Estimated by a model fitted to DFT

ML-predicted DFT-HSE06 predicts that a Ca atom occupying a Ga lattice site next to a Mo atom occupying a Ga lattice site in β-Ga2O3 (No. 12) has an Eb for Ca_Ga⁻¹ + Mo_Ga⁰ ⇌ (Ca_Ga–Mo_Ga)⁻¹ (positive means attraction) of 0.06 eV.
ML-predicted DFT-HSE06 predicts that a Hf atom occupying a Sn lattice site next to interstitial F in α-SnO (No. 129) has an Eb for Hf_Sn⁰ + F_i⁰ ⇌ (Hf_Sn–F_i)⁰ (positive means attraction) of 0.37 eV.
ML-predicted DFT-HSE06 gives interstitial C next to interstitial F in polar orthorhombic HfO2 (No. 29) an Eb for C_i⁰ + F_i⁻¹ ⇌ (C_i–F_i)⁻¹ (positive means attraction) of 0.5 eV.
surrogate DFT-HSE06 gives a Ga atom occupying a Zr lattice site next to interstitial H in ordered Hf0.5Zr0.5O2 (No. 7) (ordered arrangement of the alloy atoms) an Eb for Fermi level at the host's own trapped hole's level (positive means attraction) of 0.1 eV.
ML-DFT-HSE06 gives a Mg atom occupying an Al lattice site next to interstitial C in AlN an Eb for Mg_Al⁻¹ + C_i⁺¹ ⇌ (Mg_Al–C_i)⁰ (positive means attraction) of 1.02 eV.
ML-DFT-HSE06 gives an Ag atom occupying a Si lattice site next to a Sc atom occupying a Si lattice site in 4H-SiC an Eb for Ag_Si⁺¹ + Sc_Si⁰ ⇌ (Ag_Si–Sc_Si)⁺¹ (positive means attraction) of 0.17 eV.
ML-estimated DFT-HSE06 gives a B atom occupying a Zr lattice site next to a C atom occupying an O lattice site in monoclinic ZrO2 an Eb for neutral defects (positive means attraction) of 4.5 eV.
estimated DFT-HSE06 gives a N vacancy defect next to interstitial Mn in GaN an Eb for neutral defects (positive means attraction) of 2.13 eV.
ML-predicted DFT-HSE06 gives an In atom occupying a Ga lattice site next to interstitial C in GaAs an Eb for In_Ga⁰ + C_i⁰ ⇌ (In_Ga–C_i)⁰ (positive means attraction) of 0.17 eV.
ML-estimated DFT-HSE06 predicts that an I atom occupying an O lattice site next to an Y atom occupying a Si lattice site in α-quartz SiO2 (No. 154) has an Eb for I_O⁰ + Y_Si⁻¹ ⇌ (I_O–Y_Si)⁻¹ (positive means attraction) of 1.12 eV.
ML-predicted DFT-HSE06 gives Mn on Si's site next to interstitial Cl in diamond cubic Si (Fd-3m) an Eb for Mn_Si⁺¹ + Cl_i⁺¹ ⇌ (Mn_Si–Cl_i)⁺² (positive means attraction) of 0.58 eV.
surrogate DFT-HSE06 predicts that a La atom occupying an Al lattice site next to a Sn atom occupying an Al lattice site in α-Al2O3 has an Eb for La_Al⁺² + Sn_Al⁺¹ ⇌ (La_Al–Sn_Al)⁺³ (positive means attraction) of -0.4 eV.